Rough figures, taken from calculations and perturbed at random.

For reference, the approximate r2SCAN free energy of solute segregation to grain boundaries for B-doped Mo at 600 K is -3.25 eV.
With exchange and correlation described by approximate r2SCAN, the activation energy for diffusion (Ea) for Ti migration by the vacancy mechanism in Ta (Im-3m, bcc, on Ta's site, paired with a vacancy of Ta) is 3.59 eV.
What does approximate HSE06 with spin–orbit coupling give for the band offset VBM(first layer) − VBM(second layer) of a CdSe/Hg0.5Cd0.5Se heterostructure, strained to Hg0.0625Cd0.9375Se (110)? -0.26 eV.
With approximate r2SCAN, the ΔE (substituting for Ga in bulk GaSb, relative to the main interface site) for cadmium substituted for gallium at the interface of InAs grown on GaSb(001) (1.33×10¹⁴ per cm²) is 0.01 eV.
Density functional theory with approximate HSE06 with spin–orbit coupling puts the band offset CBM(second layer) − CBM(first layer) for an In0.875Ga0.125As/InAs0.8125P0.1875 heterostructure, strained to GaSb (001) at 0.2 eV.
When the complex formed by a missing silicon atom and a nitrogen dopant on a carbon site (V_{Si}–N_{C}) in 4H-SiC (remark: N_C–v_Si can rearrange into a lower defect; v_Si can rearrange into a lower defect) is treated with approximate HSE06, the E_bind for neutral defects (> 0 is attractive) is about 4.10 eV.
The entry for the complex formed by a missing oxygen atom and a carbon dopant on an oxygen site (V_{O}–C_{O}) in HfZrO4 (Pc, an ordered alloy) (remark: the host may rearrange around C_O–v_O(+6); C_O–v_O(+6) may not be converged; the host may rearrange around C_O(+4)) records the approximate PBE0 E_bind for C_{O}^{••••} + V_{O}^{••} -> (C_{O}–V_{O})^{••••••} (> 0 is attractive) as about -0.41 eV.
When R-3m Bi(0001) on P63/mmc BaAgP(0001) (remark: this method failed a lab check: a barrier's change between two metals on one substrate) is treated with approximate r2SCAN+rVV10 with HSE06 band edges, the Schottky barrier Φn is 0.86 eV.
The approximate r2SCAN with HSE06 band edges Schottky barrier Φp for the GaN(000-1)/HfN interface (remark: this method failed its lab check) is 2.2 eV.
For the E_bind for Li_{Al}^{•} + Y_{Al}^{•} -> (Li_{Al}–Y_{Al})^{••} (> 0 is attractive) for the complex formed by an yttrium dopant on an aluminum site and a lithium dopant on an aluminum site (Y_{Al}–Li_{Al}) in wurtzite AlN (remark: the host may rearrange around Li_Al–Y_Al(+2)), the approximate PBE0 value is 0.2 eV.
We report the approximate HSE06 E_bind for neutral defects (> 0 is attractive) for the complex formed by a hafnium dopant on an indium site and a germanium dopant on an indium site (Hf_{In}–Ge_{In}) in bixbyite In2O3 (Ia-3) as 0.19 eV.
The approximate HSE06 result for the acceptor level (0/-) above Ev of the complex formed by a titanium dopant on an aluminum site and a carbon dopant on an aluminum site (Ti_{Al}–C_{Al}) in corundum (Al2O3) (remark: C_Al–Ti_Al(0) has rearranged away from the named sites; C_Al–Ti_Al(-1) has rearranged away from the named sites) is 5.1 eV.
The predicted metastable triple donor level (3+/2+) below Ec for the complex formed by a phosphorus dopant on a nitrogen site and a carbon dopant on a nitrogen site (P_{N}–C_{N}) in wurtzite GaN, using approximate HSE06, is about 2.34 eV.
Approximate HSE06 predicts the barrier to long-range migration in three dimensions for Zr_{i} migration in diamond-cubic Si (Fd-3m, q = 0, unpaired electrons: 2) (remark: At the lowest form or the saddle a carrier is only weakly bound, and spreads over much of the supercell) to be 2.7 eV.
The entry for Ar_{i} migration in bulk 2H-WSe2 (P63/mmc, q = 0) (remark: r2SCAN's barrier changed by -0.32 eV from the smaller supercell to the larger, so it may not be converged in the cell's size) records the approximate HSE06 barrier to migration along the (0 0 1) plane as 1.39 eV.
At the approximate PBE0 level, the E_bind for Si_{Hf}^{•} + Si_{Hf}^{•} -> (Si_{Hf}–Si_{Hf})^{••} (> 0 is attractive) for the complex formed by a silicon dopant on a hafnium site and a silicon dopant on a hafnium site (Si_{Hf}–Si_{Hf}) in HfZrO4 (Pc, an ordered alloy) (remark: the host may rearrange around Si_Hf–Si_Hf(+2)) is 1.15 eV.
The approximate r2SCAN number for the solute-vacancy binding energy (positive when binding is favorable) of vanadium migration by the vacancy mechanism in Ir (Fm-3m, fcc, on Ir's site, paired with a vacancy of Ir) is about -0.19 eV.
Going by approximate r2SCAN, the barrier to long-range migration in three dimensions for diffusion of the Si_{W}-V_{W} complex in bcc W (Im-3m) should be about 1.88 eV.
